{"formula": "nickel rhodium germanide Ni2RhGe", "sg": "Fmmm", "case": "(012) facet", "xc": "ML-PBEsol", "work function Φ [eV]": 4.88}
{"formula": "P63/mmc PdTe(10-10) on Fm-3m LiF(100)", "xc": "ML-r2SCAN+rVV10 with HSE06 band edges", "remark": "this method failed a lab check", "barrier height Φ_Bn [eV]": 5.58}
{"formula": "Bi(0001) on BaO(001) (rock salt structure)", "xc": "ML-r2SCAN+rVV10", "remark": "this method failed a lab check", "W_sep [J/m2]": 0.40}
{"formula": "Rb2Sb2In2S6", "sg": "C2/m", "xc": "ML-r2SCAN+rVV10", "heat of formation [eV/atom]": -0.82}